# ML estimates for materials that may not exist (not simulated directly)

crystal & symmetry & method & remark & result \\
\hline
orthorhombic BeAu₂SiSe₄ & I222, #23 & ML-r²SCAN & - & shear elastic modulus 12.7 GPa \\
orthorhombic ScAl₂InF₁₂ & Cmce, #64 & ML-r²SCAN & without LO-TO splitting & highest phonon wavenumber at q = 0 (without LO–TO splitting) 736 cm^-1 \\
monoclinic C₆H₈CdN₆O₆ & P2₁/c, #14 & ML-HSE06 & - & estimated band gap Eg 5.35 eV \\
film of orthorhombic IrGe (001) on trigonal CaZn₂As₂ (0001), coincidence cell 3 & - & ML-r2SCAN+rVV10 with HSE06 band edges & this method failed a lab check & n-type Schottky barrier 0.94 eV \\